platinum in No. 191, isolated Mn impurity by ML-r2SCAN -> impurity solution energy relative to its pure element -2.1 eV
CdCsAsBr₆ in No. 149 by ML-r2SCAN+rVV10 -> electron effective mass m* 1.5 m_e
amorphous silicon tantalum niobium lanthanum oxide (Ta/(Si+Ta+Nb+La) = 0.35, Nb/(Si+Ta+Nb+La) = 0.09, La/(Si+Ta+Nb+La) = 0.06) by ML-r2SCAN+rVV10 (remark: a learned potential made the glass) -> material density 4.6 g/cm^3
BaCu/SiO₂ by ML-r2SCAN (remark: a learned potential made the glass) -> unrelaxed work of adhesion 2.4 J/m^2
YVO₄(100)–In(101) interface by ML-r2SCAN+rVV10 with HSE06 band edges -> Schottky barrier height for electrons 0.2 eV
Rb5PaO5 in C2/c, O vacancy, in the growth that favours it most by ML-r2SCAN with HSE06 band edges (remark: further charges may be stable) -> energy of defect formation with the Fermi level at the gap centre 0.2 eV
Ca4NbO3F6 in Cm, temperature: 300 by ML-r2SCAN -> isotopically pure average lattice thermal conductivity at room temperature (r2SCAN, BTE) 3.1 W/m·K
In₉Sc₃Y₈Se₂₈S₂ in No. 4 by ML-r2SCAN and r2SCAN+rVV10 -> ion-clamped dielectric constant 7.6
C₈H₆Cl₂Mn₂O₄ in No. 4 by ML-r2SCAN+rVV10 -> modulus of rigidity (G) 8 GPa
bilayer Co₃Se₂O₆Cl₂ by ML-r2SCAN+rVV10 (remark: this method failed a lab check) -> work of adhesion 0.30 J/m^2
BaSc2O4 in P21/c, F on O's site by ML-r2SCAN with HSE06 band edges (remark: further charges may be stable) -> trap level E_t − E_v (0/+) 4.8 eV
B₂₁Sb₈Rh₃O₄₈ in No. 9 by ML-r2SCAN -> predicted bandgap 1.9 eV
amorphous germanium silicon zinc oxide (Si/(Ge+Si+Zn) = 0.18, Zn/(Ge+Si+Zn) = 0.12) by ML-r2SCAN+rVV10 (remark: a learned potential made the glass) -> Young's modulus E 49 GPa
GaFe₅Ge₂(114) in No. 63 by ML-r2SCAN -> workfunction 4.6 eV
R3m GeTe(11-20) on I4/mmm TiAl3(112) by ML-r2SCAN+rVV10 (remark: this method failed a lab check) -> interfacial work of separation 1.6 J/m^2
lithium orthotantalate in No. 217, neutral point defect V_O, O-rich by ML-r2SCAN -> defect formation enthalpy ΔH_f 6.8 eV
K3Sc3MoO8 in R-3 by ML-r2SCAN -> hole eff. mass 8 m_e
ScNa₃O₄(010) in No. 14 by ML-r2SCAN -> γ_surf 0.7 J/m^2
Ga₈Ca₈O₁₉ in No. 8 by ML-HSE06 -> predicted bandgap 3.8 eV
Co₄Hf₃P₄(101) in No. 71 by ML-r2SCAN -> γ_surf 1.9 J/m^2
Fe2Cd2Al in I4/mmm, (116) surface by ML-r2SCAN -> workfunction 4.2 eV
AlCa₄Ge₃ in No. 25 by ML-r2SCAN -> intraband plasma frequency 2.5 eV
NaLi3HfS4 in P-43m, (221) surface by ML-r2SCAN -> E_vac − E_VBM 5.3 eV
Nb2C4P3 in P-62m, (21-31) surface by ML-RPBE -> ΔE_H (RPBE) -0.7 eV
LiInSe₂O₈(20-3) in No. 12 by ML-r2SCAN -> E_vac − E_VBM 8.3 eV
Ca₃W/ZrO₂ by ML-r2SCAN (remark: a learned potential made the glass; this method failed a lab check) -> effective work function 3.5 eV
Ag₄Cs₂S₃ in No. 12, point defect Agᵢ by ML-HSE06 (remark: further charges may be stable) -> trap level E_t − E_v (0/+) 1.0 eV
crystalline WRu/ZrO₂ by ML-r2SCAN (remark: a learned potential made the glass; this method failed a lab check) -> effective work function 4.1 eV
film of orthorhombic SrV₂O₆(100) on hexagonal MoS₂(0001), coincidence cell 2 by ML-r2SCAN+rVV10 with HSE06 band edges -> valence band offset (SrV₂O₆ relative to MoS₂) -3.7 eV
boron in No. 229, isolated Zn impurity by ML-r2SCAN -> impurity solution energy relative to its pure element 2.0 eV
Ga₈Pd₃Ba₃(001) in No. 71 by ML-r2SCAN -> workfunction 2.3 eV
Ca₄SrO₅ in No. 12, point defect S_O by ML-HSE06 (remark: further charges may be stable) -> trap level E_t − E_v (0/+) 0.6 eV